Estimates from a network trained on simulations for known or invented materials (not simulated directly)

R-3m Ba3Nb2O8(0001) on I4/mmm Na4OI2(001), fit 2 by ML-r²SCAN+rVV10 => interfacial dipole shift -1.37 eV
Ti(10-10) [P6_3/mmc] on top of Cu2CdSnTe4(101) [I-42m] by ML-r²SCAN+rVV10 => interfacial dipole shift -0.81 eV
GaSe(0001) [P-6m2] on top of SrZn2As2(10-11) [P-3m1] by ML-r²SCAN+rVV10 => interfacial dipole shift -0.05 eV
P63/mmc NbSe2(0001) on P4/nmm BaZrN2(001) by ML-r²SCAN+rVV10 => interfacial dipole shift 3.41 eV
Fm-3m LiF(100) on Cm ScAl3N4(010) [wurtzite (11-20)] by ML-r²SCAN+rVV10 => interfacial dipole shift -1.24 eV
CoPt(100) [P4/mmm] on top of NaBr(110) [Fm-3m] by ML-r²SCAN+rVV10 => interfacial dipole shift 1.10 eV
Pd(110) [Fm-3m] on top of GeF2(100) [P2_12_12_1] by ML-r²SCAN+rVV10 => interfacial dipole shift -0.06 eV
ScAl3(100) [Pm-3m] on top of KCl(100) [Fm-3m] by ML-r²SCAN+rVV10 => interfacial dipole shift 2.00 eV
SiO2(100) [P4_12_12] on top of RbF(100) [Fm-3m] by ML-r²SCAN+rVV10 => interfacial dipole shift 3.20 eV
SrTiO3(100) [Pm-3m] on top of HfS2(0001) [P-3m1] by ML-r²SCAN+rVV10 => interfacial dipole shift 0.25 eV
KDyS2(0001) [R-3m] on top of YF3(101) [Pnma] by ML-r²SCAN+rVV10 => interfacial dipole shift -1.84 eV
Lu2O3(110) [Ia-3] on top of CaSe(100) [Fm-3m] by ML-r²SCAN+rVV10 => interfacial dipole shift -1.00 eV
SrTiO3(110) [Pm-3m] on top of RbHoSe2(10-14) [R-3m] by ML-r²SCAN+rVV10 => interfacial dipole shift -0.19 eV
Zn2V2O7(111) [C2/m] on top of BaBr2(001) [Pnma] by ML-r²SCAN+rVV10 => interfacial dipole shift 0.61 eV
Au(111) [Fm-3m] on top of CuPN2(101) [I-42d] by ML-r²SCAN+rVV10 => interfacial dipole shift 0.11 eV
TiS2(0001) [P-3m1] on top of PbSe(100) [Fm-3m] by ML-r²SCAN+rVV10 => interfacial dipole shift 1.26 eV